Surrogate-model predictions

{"compound": "trigonal TiSe2 (0001) on orthorhombic Ag3Sn (100)", "method": "estimated r2SCAN+rVV10", "work of separation [J/m2]": 0.73}
{"compound": "cubic PtAs2 (110) on cubic GeTe (110)", "method": "estimated r2SCAN+rVV10", "work of separation [J/m2]": 1.33}
{"compound": "cubic Mo3Si (110) on tetragonal MoO2 (100)", "method": "estimated r2SCAN+rVV10", "work of separation [J/m2]": 2.82}
{"compound": "cubic Al (111) on orthorhombic IrGe (001)", "method": "estimated r2SCAN+rVV10", "work of separation [J/m2]": 2.66}
{"compound": "cubic Ag (111) on cubic ScNi2 (100)", "method": "estimated r2SCAN+rVV10", "work of separation [J/m2]": 2.68}
{"compound": "trigonal ZrTe2 (0001) on cubic BaMoO3 (100)", "method": "estimated r2SCAN+rVV10", "work of separation [J/m2]": 0.96}
{"compound": "orthorhombic Sr2SnS4 (010) on orthorhombic PbBi2S4 (001)", "method": "estimated r2SCAN+rVV10", "work of separation [J/m2]": 0.49}
{"compound": "P-3m1 Nd2O2Se(0001) on R-3c Al2O3(0001)", "method": "estimated r2SCAN+rVV10", "work of separation [J/m2]": 1.82}